Approximate values: calculated results with some random noise added.

What does approximate HSE06 give for the binding energy of the complex (C<sub>Al</sub><sup>3-</sup> + Cl<sub>O</sub><sup>+</sup> + e⁻ -> (C<sub>Al</sub>-Cl<sub>O</sub>)<sup>3-</sup>, positive if bound) of the Cl–C complex (Cl<sub>O</sub>–C<sub>Al</sub>) in alpha-Al<sub>2</sub>O<sub>3</sub> (R-3c, rhombohedral) (remark: C_Al–Cl_O(-3) has rearranged away from the named sites; C_Al–Cl_O can rearrange into a lower defect; the host may rearrange around C_Al(-3))? 4.48 eV.
Within the approximate r2SCAN+rVV10 with HSE06 band edges approximation, the barrier height Φ<sub>Bn</sub> for a film of TaN (10-11) [P-6m2] on SnSb<sub>2</sub>Te<sub>4</sub> (0001) (remark: this method failed a lab check: a barrier's change between two metals on one substrate) takes the value about -0.05 eV.
Evaluating the binding energy of the complex (E<sub>F</sub> at the CBM, positive if bound) for the Ge–Ge complex (Ge<sub>Y</sub>–Ge<sub>Y</sub>) in cubic Y<sub>2</sub>O<sub>3</sub> (remark: some electrons of Ge_Y–Ge_Y(-4) may be the host's own; the host may rearrange around Ge_Y–Ge_Y(-4); some electrons of Ge_Y(-3) may be the host's own) with approximate HSE06 gives about -0.61 eV.
The binding energy of the complex (neutral pair from neutral constituents, positive if bound) obtained with approximate HSE06 for the F–Be complex (F<sub>O</sub>–Be<sub>Ga</sub>) in beta-Ga<sub>2</sub>O<sub>3</sub> (C2/m, monoclinic) is about 4.26 eV.
The approximate HSE06+SOC data give the change in n-type Schottky barrier height for S for Si in plane 4 (site 8, with 4 Si as neighbours) at a contact of amorphous Ti0.50Si0.50 on Si, wide sample 9 as -0.7 eV.
If approximate r2SCAN (Ansatz, unrelaxed, spin orbit: False) is used for substitutional Sn on Si site 10, coordinated by 4 Ti and 3 Si, on the film side of the interface between Si and amorphous Ti<sub>0.50</sub>Si<sub>0.50</sub> (wide sample 10), the resulting energy change on segregation from the bulk is -0.61 eV.
Result for the P–Al complex (P<sub>C</sub>–Al<sub>Si</sub>) in 4H-SiC, approximate HSE06 level, binding energy of the complex (neutral pair from neutral constituents, positive if bound): 3.5 eV.
Question: For beryllium substituted for germanium or silicon at the interface of Si<sub>0.75</sub>Ge<sub>0.25</sub> grown on Si(110) (1.19×10¹⁴ per cm²) (remark: the alloy is an ordered stand-in), what is the energy for Si-site substitution in the second Si<sub>0.75</sub>Ge<sub>0.25</sub> atomic layer with respect to the main interfacial site in approximate r2SCAN? Answer: 0.0 eV.
Here the (0/2+) thermodynamic transition level above the valence band edge for Cl on O's site next to interstitial H in alpha-Al2O3 (R-3c) is given by approximate HSE06 as about 5.3 eV.
The approximate r2SCAN result for the (3-/2-) thermodynamic transition level above the valence band edge of the vacancy–C complex (Va<sub>Ge</sub>–C<sub>Ge</sub>) in Ge-I is about 0.75 eV.
For B on Si's site next to Mg on Si's site in β-Si3N4 (P63/m), the binding energy of the complex (neutral pair from neutral constituents, positive if bound) expected from approximate HSE06 is 1.04 eV.
In this work, the interfacial cleavage energy for Os (0001) on a LaInO<sub>3</sub> (100) substrate (remark: this method failed a lab check: a work of adhesion's change between two substrates) at the approximate r2SCAN+rVV10 level is about 2.5 J/m^2.
Turning to the interface of InGaAs (In fraction 0.4375) with InGaP (In fraction 0.9375) on a (001) InP substrate, the approximate HSE06+SOC CBM of the second layer relative to the first layer amounts to about 0.47 eV.
The barrier height Φ<sub>Bp</sub> for Mg2Y on Cd2SeTe(001) (remark: this method failed its lab check), according to approximate r2SCAN with HSE06 band edges, is about 1.38 eV.
We consider the Ge–Ca complex (Ge<sub>Y</sub>–Ca<sub>Y</sub>) in cubic Y<sub>2</sub>O<sub>3</sub> (Ia-3, cubic), for which the approximate HSE06 binding energy of the complex (Ca<sub>Y</sub><sup>-</sup> + Ge<sub>Y</sub><sup>-</sup> -> (Ca<sub>Y</sub>-Ge<sub>Y</sub>)<sup>2-</sup>, positive if bound) is -0.15 eV.
